Machine-learning estimates for known or invented materials (not first-principles results):

Formula, Symmetry, Method, Result
BiTe₂Zr₄, I4₁/amd, ML-r2SCAN+rVV10, reflectance dip wavelength 448 nm
Ni4Al5, I4/mmm, ML-r2SCAN, B/G ratio 2.08